Within ML-r²SCAN, tetragonal ordered NbAl0.375In0.125Ga0.5Ni in I-42d (remark: without LO-TO splitting) is found to have a top optical phonon of 353 cm-1.
Fm-3m HfB12(110) on P63/mmc Ru(10-10) was studied in ML-r2SCAN+rVV10 (remark: this method failed a lab check), where its work of separation equals 5.14 J/m².
triclinic C9H13Br2N3O in P-1 was studied in ML-HSE06, where its estimated band gap equals 3.65 eV.
ZnCo4CrO8 in P21 was studied in ML-HSE06, where its estimated band gap equals 2.65 eV.
amorphous 84Y2O3·12Al2O3·4P2O5 was studied in ML-r²SCAN (remark: a learned potential made the glass), where its static dielectric constant equals 16.8.
ZrSiO4(100) [I4_1/amd] covered by MoC(10-10) [P-6m2] was studied in ML-r2SCAN+rVV10 (remark: this method failed a lab check), where its work of separation equals 0.89 J/m².
Within ML-r²SCAN, gold in copper at 850 K is found to have a free energy of segregation to grain boundaries of -0.32 eV.
F and N on each other's sites in Ca2NF in Fd-3m (charge: 0) was studied in ML-r²SCAN, where its energy to exchange two nearby atoms equals 1.16 eV.
a (111)-oriented cubic KLi6LuTa3O11 surface in Fd-3m was studied in ML-r²SCAN, where its surface energy equals 0.67 J/m2.
a K0.5Na0.5TaO3/LaGa0.5Sc0.5O3 heterostructure, pseudomorphic on BaSn0.5Ge0.5O3(001) was studied in an ML model of a dielectric-dependent hybrid with spin–orbit coupling (remark: this method failed a lab check), where its hole barrier from the first layer into the second equals -0.07 eV.
trigonal RbTmMo2O8 in P-3 was studied in ML-r2SCAN+U (remark: without LO-TO splitting), where its top optical phonon equals 976 cm-1.
Within ML-r2SCAN with HSE06 band edges, the CuGa2/β-Ga2O3(001) interface (remark: this method failed a lab check) is found to have an electron barrier of 0.83 eV.
Mg on the La site in rhombohedral La2O3 in R32 was studied in ML-r2SCAN with HSE06 band edges (remark: further charges may be stable), where its transition level above valence band (0/-1) equals 0.96 eV.
Within ML-r²SCAN, a (102)-oriented tetragonal MgMoRu2 surface in P4/mmm is found to have a surface energy of 2.20 J/m2.
CrBaP2S6 in bilayer form was studied in ML-r2SCAN+rVV10 (remark: this method failed a lab check), where its work of separation equals 0.251 J/m².
Within ML-r²SCAN, tetragonal LiScTiO4 in I-42d is found to have a mean electron mass of 1.21 m_e.
Within ML-r2SCAN with HSE06's shift, a-GeSbSe (atomic ratio Ge:Sb:Se = 9:62:29) (remark: a learned potential made the glass; this method failed a lab check) is found to have an estimated Tauc gap of 0.32 eV.
Within ML-r²SCAN, the Au–Mn antisite pair in cubic MnAu3 in Pm-3m (charge: 0) is found to have an energy to exchange two nearby atoms of 0.23 eV.
Within ML-r2SCAN, quasi-harmonic to first order, monoclinic Sc7Bi4 in C2/m is found to have a mean linear thermal expansion at 300 K by r2SCAN of 13.5 10⁻⁶/K.
Sb on the Sn site in orthorhombic CaSnO3 was studied in an ML model of the study of a defect (r2SCAN, against HSE06's band edges, with one trapped carrier's self-interaction removed) (remark: further charges may be stable), where its defect's formation energy in mid-gap, under the growth that favours it equals -1.23 eV.
a-Ga16.6Hf10.8Sn8.7O63.9 was studied in ML-r²SCAN (remark: a learned potential made the glass), where its static dielectric constant equals 14.4.
Within ML-r²SCAN, Sr2ErRuO6 in P21/c (at 300 K) is found to have an isotopically pure lattice thermal conductivity of 3.4 W/(m K).
Within ML-HSE06, on the structure from r2SCAN+rVV10, monoclinic TlGa2Cl3 in P2_1/m is found to have an electronic permittivity in HSE06 of 5.26.
Within ML-r2SCAN+U+rVV10, K2TlTiBr6 in P-1 is found to have a hole mass of 4.6 m_e.
Within ML-r2SCAN+rVV10 with HSE06 band edges, a Cu(111) [Fm-3m] contact to KErTe2(0001) [R-3m] (remark: this method failed a lab check; 4f levels left out) is found to have an electron barrier of 1.96 eV.
O vacancy hopping in cubic TeO2 in Pa-3 (path: the easiest) was studied in ML-r2SCAN on a learned potential's paths, where its migration barrier equals 0.62 eV.
a crystalline Ru3Rh/a-HfO2 gate stack was studied in ML-r²SCAN (remark: a learned potential made the glass), where its unrelaxed work of separation equals 1.47 J/m².
PbBi2Se2S2 in bilayer form was studied in ML-r2SCAN+rVV10 (remark: this method failed a lab check), where its work of separation equals 0.286 J/m².
Within ML-r2SCAN and r2SCAN+rVV10, monoclinic Pb2CdS3 in P2_1/m is found to have a static permittivity of 59.3.
a W3Nb/a-Al2O3 gate stack was studied in ML-r²SCAN (remark: a learned potential made the glass; this method failed a lab check), where its effective work function equals 3.96 eV.
Within ML-HSE06, the (110) surface of AlTa2O6 in P42/mnm (from the bulk band edges) is found to have an ionization energy of 5.42 eV.
Within ML-r2SCAN with hybrid band edges, the a-Dy0.8B0.2O1.5/GaN heterojunction (remark: a learned potential made the glass; this method failed a lab check; 4f levels left out) is found to have an electron barrier of 1.81 eV.